ML estimates for real and hypothetical materials (not calculations)

With ML-r2SCAN+rVV10, we obtain for Li2SrCa2Ge2Te4S2 (R-3m) (remark: without LO-TO splitting) a highest-frequency Γ mode without LO–TO splitting of 383 cm^-1.
Calculations on HgCu2GeSeS3 (Cm) with ML-r2SCANh yield a low-frequency dielectric constant of 14.6.
Calculations on P-3m1 HfS2(0001) with an Imm2 Cu2GeTe3(101) overlayer with ML-r2SCAN+rVV10 with HSE06 band edges (remark: this method failed a lab check) yield an electron Schottky barrier of 0.28 eV.
Calculations on a lithium-on-cadmium substitution (Li_Cd) in CdCuAgSiTe4 (I-4) with ML-r2SCAN+rVV10 with HSE06 band edges (remark: further charges may be stable) yield an ε(0/-1) − Ev of 0.04 eV.
With an ML model of the study of a defect (r2SCAN, against HSE06's band edges), we obtain for interstitial Se in Cd2GeAs4 (Pnma) (remark: further charges may be stable) a defect formation enthalpy at mid-gap EF under the growth conditions most favourable to the defect of 2.04 eV.
Calculations on Mg2PdBi (Pmma) with ML-r2SCAN meta-GGA yield a predicted electronic band gap of 0.00 eV.
Calculations on AgY3SiSe7 (P63) with ML-r2SCAN meta-GGA yield a low-frequency dielectric constant of 17.0.
With ML-HSE06 hybrid DFT, we obtain for a lithium interstitial (Li_i) in Bi2Ba2O7 (Imma) (remark: further charges may be stable) an ε(+1/0) − Ev of 1.41 eV.
Calculations on Mn3Ba15P4S12 (P1) with ML-r2SCAN+rVV10 yield a B0 of 44.3 GPa.
Calculations on Zr3ErO (Pm-3m) with ML-r2SCAN meta-GGA yield a room-temperature resistivity of 50 μΩ cm.
Calculations on ZrGa2O5 (P4/mmm) with ML-r2SCAN meta-GGA yield a formation energy from the elements of -2.46 eV per atom.
Calculations on Mo2Ta2Er2Li4O13 (R-3m) with ML-PBEsol+U (remark: without LO-TO splitting) yield a highest-frequency Γ mode without LO–TO splitting of 817 cm^-1.